WB on Si(001), with segregated Ba by ML-r²SCAN with HSE06 band edges (remark: this method failed a lab check) -> Schottky barrier to the conduction band 0.33 eV
GaN (0001) contacted by Ti2Cu3 by ML-r²SCAN with HSE06 band edges (remark: this method failed a lab check) -> Schottky barrier to the conduction band 0.61 eV
AlN (10-10) contacted by YSi by ML-r²SCAN with HSE06 band edges (remark: this method failed a lab check) -> Schottky barrier to the conduction band 2.44 eV
NbB2 on SiGe(110) by ML-r²SCAN with HSE06 band edges (remark: this method failed a lab check) -> Schottky barrier to the conduction band 0.63 eV
diamond (111) contacted by BaGe6 by ML-r²SCAN with HSE06 band edges (remark: this method failed a lab check) -> Schottky barrier to the conduction band 4.06 eV
Hf2Cu on c-BN(001) by ML-r²SCAN with HSE06 band edges (remark: this method failed a lab check) -> Schottky barrier to the conduction band 2.98 eV
Sn4As3 on Ge(001) by ML-r²SCAN with HSE06 band edges (remark: this method failed a lab check) -> Schottky barrier to the conduction band 0.53 eV
AlN (10-10) contacted by Au3In by ML-r²SCAN with HSE06 band edges (remark: this method failed a lab check) -> Schottky barrier to the conduction band 2.94 eV